Q: What does ML-r2SCAN+rVV10 give for YbSb2S4 [Pnma]?
A: The Poisson's ratio ν is 0.267.

Q: What does ML-DFT (r2SCAN) give for Rh3Ag2Mg2La [R-3m]?
A: The Poisson's ratio ν is 0.347.

Task: estimate the ML-DFT (r2SCAN) result for IrPd3Ge [Cmcm].
Answer: Poisson's ratio ν 0.377

Task: estimate the ML-DFT (r2SCAN) result for K3CO3F [R-3c].
Answer: Poisson's ratio ν 0.306

Task: estimate the ML-r2SCAN+U result for FeSr3AsO7 [I4mm].
Answer: Poisson's ratio ν 0.256

Task: estimate the ML-DFT (r2SCAN) result for Y4As3Se [I4/mmm].
Answer: Poisson's ratio ν 0.219

Q: What does ML-DFT (r2SCAN) give for Al3MgO [P3m1]?
A: The Poisson's ratio ν is 0.295.

Task: estimate the ML-DFT (r2SCAN) result for AgMn2Zr3 [P4/mmm].
Answer: Poisson's ratio ν 0.315